Surrogate-model predictions

We ran ML-hybrid DFT (HSE06) on a Lu_Si-S_C pair in 3C-silicon carbide [F-43m] and found that its E_bind ((Lu_Si–S_C)^{•} from Lu_Si′ + S_C^{••}, energy cost of separating the pair) is 1.37 eV.